Learned estimates of DFT results for known or invented materials (not simulated directly).

ML-r2SCAN predicts that a neutral La vacancy in LaRuGe (Pnma) (La-rich) has a ΔE_f of 3.1 eV.
ML-r2SCAN predicts that the V(Tc)^{0} defect in Ca2Ag5Tc5 (Pmmm) (under technetium-rich conditions) has a ΔE_f of 1.1 eV.
ML-r2SCAN predicts that the V(Gd)^{0} defect in Gd3CuGeS7 (P6_3) (under gadolinium-rich conditions) has a ΔE_f of 8.5 eV.
ML-r2SCAN predicts that the v(O)^{0} defect in β-Mg2V2O7 (under oxygen-rich conditions) has a ΔE_f of 3.6 eV.